Learned estimates of DFT results

## MgBe3S4 [P-43m], Al on Be's site
ML-DD-RSH-CAM results
remark: further charges may be stable
ε(+/0) − Ev: 4.6 eV

## orthorhombic MgCaO2 [No. 63], Cl-for-O substitution
ML-r2SCAN with HSE06 band edges results
remark: further charges may be stable
ε(+/0) − Ev: 5.4 eV

## trigonal ZnMg2O3 [No. 164], Al-for-Zn substitution
ML-HSE06 results
remark: further charges may be stable
ε(+/0) − Ev: 5.0 eV

## cubic AlN [No. 216], Mg-for-Al substitution
ML-HSE06 results
remark: further charges may be stable
ε(+/0) − Ev: 0.2 eV

## Ba2HfOS3 [C2/m], interstitial Ba
ML-HSE06 results
remark: further charges may be stable
ε(+/0) − Ev: 2.8 eV

## monoclinic SrTeSe2 [No. 6], F-for-Se substitution
ML-HSE06 results
remark: further charges may be stable
ε(+/0) − Ev: 0.8 eV

## tetragonal ordered MgSn0.5Si0.5P2 [No. 82], S-for-P substitution
ML-HSE06 results
remark: further charges may be stable
ε(+/0) − Ev: 1.8 eV

## hexagonal Al2SrAs2 [No. 194], Sr on the As site
ML-r2SCAN+rVV10 with HSE06 band edges results
remark: further charges may be stable
ε(+/0) − Ev: 0.3 eV